Machine-learning estimates, not calculations

crystal & theory & remark & result \\
\hline
Fd$\bar{3}$m ZnGa$_2$O$_4$ (100)/Pm$\bar{3}$m KZnF$_3$ (110) junction & surrogate r2SCAN+rVV10 & - & work of interfacial separation 1.76 J m⁻² \\
Im$\bar{3}$m Na (100)/Fm$\bar{3}$m Ni (110) junction & surrogate r2SCAN+rVV10 & - & work of interfacial separation 1.55 J m⁻² \\
I$\bar{4}$3d Cu$_{15}$Si$_4$ (110)/Cmcm BaPd (010) junction & surrogate r2SCAN+rVV10 & - & work of interfacial separation 1.93 J m⁻² \\
P6/mmm HfB$_2$ (11$\bar{2}$0)/P6$_3$/mcm Nb$_5$N$_6$ (10$\bar{1}$0) junction & surrogate r2SCAN+rVV10 & - & work of interfacial separation 4.05 J m⁻² \\
P4/mmm MnGa(001) on Pm-3m VTc(110) & surrogate r2SCAN+rVV10 & - & work of interfacial separation 4.55 J m⁻² \\
Fm$\bar{3}$m TiN (100)/P6$_2$22 TaGe$_2$ (0001) junction & surrogate r2SCAN+rVV10 & - & work of interfacial separation 1.88 J m⁻² \\
Fm-3m Ag(111) on C2/m Al2O3(100) & surrogate r2SCAN+rVV10 & this method failed a lab check: work of separation & work of interfacial separation 0.5 J m⁻² \\
Ce (001)/N-terminated Ti$_3$AlN (111) interface & surrogate r2SCAN+rVV10 & this method has passed no lab check, and failed one on pairs that react & work of separation (WoS) 2.99 J m⁻² \\
Pnma PdGe (011)/R$\bar{3}$m LiPb (10$\bar{1}$1) junction & surrogate r2SCAN+rVV10 & - & work of interfacial separation 1.63 J m⁻² \\
Fd$\bar{3}$m PrMg$_2$ (110)/Fm$\bar{3}$m TiN (100) junction & surrogate r2SCAN+rVV10 & - & work of interfacial separation 1.72 J m⁻² \\
P4/mmm Ca$_3$BN$_3$ (110)/C2/c Al$_2$Ge$_2$O$_7$ (100) junction & surrogate r2SCAN+rVV10 & - & work of interfacial separation 1.07 J m⁻² \\
Pm$\bar{3}$m NdCd (100)/R$\bar{3}$c Zr$_3$O (10$\bar{1}$1) junction & surrogate r2SCAN+rVV10 & - & work of interfacial separation 2.69 J m⁻² \\
F$\bar{4}$3m BN (110)/Fm$\bar{3}$m TbN (100) junction & surrogate r2SCAN+rVV10 & - & work of interfacial separation 1.15 J m⁻² \\
Ibam Ti$_6$Ge$_5$ (011)/Cmcm YSi (010) junction & surrogate r2SCAN+rVV10 & - & work of interfacial separation 2 J m⁻² \\
P6/mmm ZrB$_2$ (10$\bar{1}$1)/I4/mmm TaNi$_2$ (110) junction & surrogate r2SCAN+rVV10 & - & work of interfacial separation 4.26 J m⁻² \\
C2/m TaTe$_2$ (20$\bar{1}$)/Pm$\bar{3}$m VRh$_3$ (111) junction & surrogate r2SCAN+rVV10 & - & work of interfacial separation 1.73 J m⁻² \\
P2$_1$/m MoTe$_2$ (001)/P6$_3$/mmc TaS$_2$ (0001) junction & surrogate r2SCAN+rVV10 & - & work of interfacial separation 0.35 J m⁻² \\
Fd$\bar{3}$m ZnGa$_2$O$_4$ (100)/F$\bar{4}$3m CdS (100) junction & surrogate r2SCAN+rVV10 & - & work of interfacial separation 2.02 J m⁻² \\
Pnma BaCu$_2$S$_2$ (001)/R$\bar{3}$m RbLuSe$_2$ (10$\bar{1}$4) junction & surrogate r2SCAN+rVV10 & - & work of interfacial separation 1.31 J m⁻² \\
I41/amd MoB(001) on P63cm YInO3(10-10) & surrogate r2SCAN+rVV10 & this method failed a lab check: work of separation & work of interfacial separation 1.58 J m⁻² \\
R-3 ZnSnF6(01-12) on P-43m Cu3VS4(110) & surrogate r2SCAN+rVV10 & - & work of interfacial separation 0.47 J m⁻² \\
P4/mbm Hf$_3$Ge$_2$ (100)/P6/mmm NdGa$_2$ (0001) junction & surrogate r2SCAN+rVV10 & - & work of interfacial separation 2.9 J m⁻² \\
Os (0001)/Si-terminated Mo$_5$Si$_3$ (110) interface & surrogate r2SCAN+rVV10 & this method has passed no lab check, and failed one on pairs that react & work of separation (WoS) 4.49 J m⁻² \\
Pm$\bar{3}$m YZn (110)/R$\bar{3}$m KTbS$_2$ (0001) junction & surrogate r2SCAN+rVV10 & this method failed a lab check: work of separation & work of interfacial separation 0.38 J m⁻² \\
Pm$\bar{3}$n V$_3$Sb (110)/Pm$\bar{3}$m ZrRh$_3$ (111) junction & surrogate r2SCAN+rVV10 & - & work of interfacial separation 5.02 J m⁻² \\
R$\bar{3}$ MgPdF$_6$ (01$\bar{1}$2)/Pmc2$_1$ AlInN$_2$ (010) [wurtzite (10-10)] junction & surrogate r2SCAN+rVV10 & - & work of interfacial separation 1.35 J m⁻² \\
Pm$\bar{3}$m Ti$_3$AlN (100)/Cmc2$_1$ Bi$_2$GeO$_5$ (100) junction & surrogate r2SCAN+rVV10 & this method failed a lab check: work of separation & work of interfacial separation 3.33 J m⁻² \\
P4/mmm NbRu (111)/I4/mmm In (001) junction & surrogate r2SCAN+rVV10 & - & work of interfacial separation 3.13 J m⁻² \\
P$\bar{6}$2m Pd$_2$Si (0001)/Pnnm RuAs$_2$ (001) junction & surrogate r2SCAN+rVV10 & this method failed a lab check: work of separation & work of interfacial separation 2.55 J m⁻² \\
Pm$\bar{3}$m LaCd (100)/Pnma Ir$_2$Si (001) junction & surrogate r2SCAN+rVV10 & - & work of interfacial separation 3.98 J m⁻² \\
Fd$\bar{3}$m PrPt$_2$ (100)/Pnma Sr$_2$Si (001) junction & surrogate r2SCAN+rVV10 & this method failed a lab check: work of separation & work of interfacial separation 1.96 J m⁻² \\
C2/m GaTe (20$\bar{1}$)/P$\bar{3}$m1 La$_2$O$_2$Se (01$\bar{1}$1) junction & surrogate r2SCAN+rVV10 & - & work of interfacial separation 0.32 J m⁻² \\